These calculated values have been blurred a little, so none is exact

We ran approximate HSE on Al on B's site next to N on B's site in h-BN [P63/mmc] and found that its binding energy (positive if they attract) (Al_B(0) + N_B(0) → Al_B–N_B(0)) is -0.53 eV. We ran approximate HSE on the Mg_Ti–V_Sr center in antiferrodistortive SrTiO3 (remark: sensitive to the host's soft mode; the perfect host can distort, which the reference lacks; the host may rearrange around Mg_Ti–v_Sr(0); the host may rearrange around Mg_Ti(0); the host may rearrange around v_Sr(0)) and found that its binding energy (positive if they attract) (between neutral defects) is 0.98 eV. When Mn on Ga's site next to interstitial Be in wurtzite GaN [P63mc] is calculated with approximate HSE, the binding energy (positive if they attract) (Fermi level at the conduction band's bottom) is 1 eV. When V_Hf in zircon-type HfSiO4 is calculated with approximate HSE (remark: v_Hf(-4) may not be converged), the transition level above valence band (-2/-4) is 2.03 eV. We ran approximate HSE on the Ga_Al–Li_Al center in wurtzite AlN [P6_3mc, #186] and found that its transition level below conduction band (0/-1) is 4.41 eV. We ran approximate HSE on the Ti_Hf–F_i center in m-HfO2 (remark: the host may rearrange around Ti_Hf–F_i(0); Ti_Hf–F_i can rearrange into a lower defect) and found that its transition level above valence band (0/-1) is 1.53 eV. We ran approximate HSE on the Cu_Ga–Zn_Ga center in zincblende GaAs [F-43m, #216] and found that its transition level above valence band (0/-1) is -0.05 eV. When diffusion of interstitial hafnium in monoclinic ZrO2 (q = +2) is calculated with approximate HSE, the migration barrier (along [1 0 0]) is 2.81 eV. We ran approximate r²SCAN on diffusion of interstitial helium in rutile TiO2 (q = 0) and found that its migration barrier (along [0 0 1]) is 0.01 eV. We ran approximate HSE on Al migration by the vacancy mechanism in Si [Fd-3m] (diamond-cubic, on Si's site, paired with a vacancy of Si, charge 0, unpaired electrons: 1) and found that its migration barrier (in all three dimensions) is 1.45 eV. We ran approximate HSE on F on C's site next to P on C's site in 4H-SiC [P63mc] and found that its binding energy (positive if they attract) (Fermi level at mid-gap) is 0.37 eV. When interstitial H next to interstitial H in Si2N2O [Cmc21] is calculated with approximate HSE, the binding energy (positive if they attract) (between neutral defects) is 4.38 eV. We ran approximate HSE on the Ga_Si–Sn_Si center in quartz (SiO2) [P3_221, #154] and found that its transition level above valence band (0/-1) is 1.96 eV. When diffusion of germanium-site carbon via germanium vacancies in diamond-cubic Ge (q = -2) is calculated with approximate HSE, the migration barrier (in all three dimensions) is 2.94 eV. When the N_O–Si_Ge center in rutile GeO2 is calculated with approximate HSE (remark: N_O–Si_Ge(+5) may not be converged; N_O(+5) can rearrange into a lower defect; N_O(+5) may not be converged; the host may rearrange around N_O(+5)), the binding energy (positive if they attract) (N_O(+5) + Si_Ge(0) → N_O–Si_Ge(+5)) is 1.65 eV. When Ca on La's site next to a vacancy of O in rhombohedral LaAlO3 [R-3c] is calculated with approximate HSE, the binding energy (positive if they attract) (between neutral defects) is 3.58 eV. When F on O's site next to interstitial O in alpha-Al2O3 [R-3c] is calculated with approximate HSE (remark: F_O–O_i(-1) has rearranged away from the named sites), the binding energy (positive if they attract) (Fermi level at mid-gap) is 3.36 eV. When diffusion of interstitial titanium in bulk 2H-WSe2 (q = +1, unpaired electrons: 3) is calculated with approximate r²SCAN, the migration barrier (within the (0 0 1) plane) is 0.67 eV. We ran approximate HSE on the La_Zr–W_Hf center in ordered Hf0.5Zr0.5O2 [Pc, #7] (ordered alloy) and found that its binding energy (positive if they attract) (La_Zr(-1) + W_Hf(+1) → La_Zr–W_Hf(0)) is 0.03 eV. We ran approximate r²SCAN on diffusion of interstitial helium in rhombohedral YOF (q = 0) and found that its migration barrier (within the (0 0 1) plane) is 1.48 eV. We ran approximate HSE on Be on Ga's site next to Zn on Ga's site in β-Ga2O3 [C2/m] and found that its binding energy (positive if they attract) (between neutral defects) is 1.24 eV. When the P_In–Si_In center in zincblende InP is calculated with approximate HSE, the binding energy (positive if they attract) (Fermi level at the valence band's top) is -0.94 eV. We ran approximate r²SCAN on Ru migration by the interstitial mechanism in AlAs [F-43m] (zinc-blende, charge 0, unpaired electrons: 2) and found that its migration barrier (in all three dimensions) is 1.15 eV. We ran approximate HSE on the Si_Ga–O_i center in InGaZnO4 [P2/m, #10] (ordered alloy) and found that its binding energy (positive if they attract) (between neutral defects) is 1.51 eV. We ran approximate HSE on As on C's site next to As on C's site in C [Fd-3m] (remark: As_C–As_C(0) has rearranged away from the named sites; the host may rearrange around As_C–As_C(0); As_C–As_C(0) may not be converged) and found that its binding energy (positive if they attract) (As_C(0) + As_C(0) → As_C–As_C(0)) is 0.89 eV. We ran approximate HSE on the O_S–O_S center in tungstenite (WS2) [P6_3/mmc, #194] and found that its binding energy (positive if they attract) (O_S(0) + O_S(0) → O_S–O_S(0)) is 0.25 eV. When diffusion of interstitial boron in bixbyite In2O3 (q = +3) is calculated with approximate r²SCAN, the migration barrier (in all three dimensions) is 1.69 eV. When the Cl_O–N_O center in wurtzite ZnO [P6_3mc, #186] is calculated with approximate HSE, the transition level above valence band (+1/0) is 0.88 eV. When C on Si's site next to Mg on Si's site in β-Si3N4 [P63/m] is calculated with approximate HSE, the binding energy (positive if they attract) (between neutral defects) is 2.47 eV. When the In_Sn–Sb_Sn center in rutile SnO2 is calculated with approximate HSE, the binding energy (positive if they attract) (Fermi level at the conduction band's bottom) is 0.48 eV. We ran approximate HSE on the V_Zn–V_Zn center in zincblende ZnS [F-43m, #216] (remark: v_Zn–v_Zn can rearrange into a lower defect) and found that its transition level above valence band (-2/-3) is 2.16 eV. When Be on Ga's site next to a vacancy of Ga in CuAu-I ordered InGaAs2 [P-4m2] (an ordered alloy) is calculated with approximate HSE (remark: Be_Ga–v_Ga(-1) can rearrange into a lower defect; Be_Ga–v_Ga can rearrange into a lower defect; v_Ga can rearrange into a lower defect), the binding energy (positive if they attract) (Be_Ga(-1) + v_Ga(-1) + h⁺ → Be_Ga–v_Ga(-1)) is -0.34 eV.